Estimated by a model fitted to DFT

| Compound | Functional | Remark | Result |
|---|---|---|---|
| tetragonal TiH2(101) grown on cubic NaCl(110) | surrogate r²SCAN+rVV10 | this method failed a lab check: work of separation | work per unit area to separate the interface into two free surfaces 0.37 J/m2 |
| hexagonal Pt2Ge(10-10) grown on orthorhombic Rh2O3(100) | surrogate r²SCAN+rVV10 | this method failed a lab check: work of separation | work per unit area to separate the interface into two free surfaces 2.07 J/m2 |
| R-3m Sb2Te3(0001) on F-43m InAs(111)A | surrogate r²SCAN+rVV10 | - | work per unit area to separate the interface into two free surfaces 0.37 J/m2 |
| tetragonal SrGa4(101) grown on cubic TiW(100) [bcc (100)] | surrogate r²SCAN+rVV10 | - | work per unit area to separate the interface into two free surfaces 3.28 J/m2 |
| I4/mcm W5Si3(100) on Pm-3m LiTl(110) | surrogate r²SCAN+rVV10 | - | work per unit area to separate the interface into two free surfaces 1.86 J/m2 |
| RuAl(110) coating on Ti-terminated tetragonal perovskite-type PbTiO3(100) | surrogate r²SCAN+rVV10 | this method failed a lab check: a work of adhesion's change between two substrates | reversible work per unit area to separate the interface into two free surfaces 1.88 J/m2 |
| tetragonal Cu2ZnSiTe4(110) grown on orthorhombic LaYO3(100) | surrogate r²SCAN+rVV10 | - | work per unit area to separate the interface into two free surfaces 0.83 J/m2 |
| hexagonal Ta2AlC(0001) grown on hexagonal SrPd5(10-10) | surrogate r²SCAN+rVV10 | - | work per unit area to separate the interface into two free surfaces 5.01 J/m2 |